Properties predicted by machine learning for known or invented materials:

ML-r2SCAN run on YAl5 (space group Cmcm) finished: shear modulus = 36.1 GPa